NbP2 in P6222
functional: ML-r²SCAN, quasi-harmonic to first order
α_V/3 at room temperature (r2SCAN): 6.9 ppm/°C

Na3In3HfS8 in I-42d, neutral vacant indium site, under indium-rich conditions
functional: ML-r²SCAN+rVV10
energy of formation: 4.58 eV

amorphous Ga25Ge11Se42Te22
functional: ML-r²SCAN+D3
remark: a learned potential made the glass
predicted band gap E_g excluding band-tail states: 1.44 eV

Y2ZnGa12Pt in Cc
functional: ML-r2SCAN
ħω_p: 4.01 eV

Al(100)/monolayer MoTe2 contact
functional: ML-r²SCAN+rVV10
unrelaxed separation energy per unit area: 0.41 J m-2

As2O2Se in R-3m
functional: ML-optB86b-vdW
predicted bandgap: 1.09 eV

SrFeRuSe6(11-22) in P312, from the bulk band edges
functional: ML-HSE06
IP: 5.51 eV

bilayer Pu3TeI7
functional: ML-r²SCAN+rVV10
remark: this method failed a lab check
W_sep: 0.228 J m-2

Ca2Al3IrPtO7 in Cmmm
functional: ML-r2SCAN
predicted bandgap: 0.35 eV

KInS2(0001) in P6_3/mmc
functional: ML-r2SCAN
surface energy σ: 0.49 J m-2

AlGaAs2(100) [P-4m2] [zincblende (110)]/Ba3As2O8(01-12) [R-3m]
functional: ML-r²SCAN+rVV10
remark: this method failed a lab check
ideal work of separation: 1.01 J m-2

K2S5 in Pnma
functional: ML-r2SCAN
effective mass (holes): 3.00 m_e

TiN(001) on Al2SiO5(001) (andalusite structure)
functional: ML-r²SCAN+rVV10
remark: this method failed a lab check
ideal work of separation: 1.13 J m-2

MoBe31C16 in I-43m
functional: ML-r2SCAN
predicted bandgap: 0.04 eV

Ba2YScTe5 in Cmc2_1
functional: ML-r²SCAN+rVV10
predicted bandgap: 1.06 eV

LiGaTi2O6 in P1
functional: ML-r2SCAN
remark: without LO-TO splitting
ω_max(Γ): 763 cm-1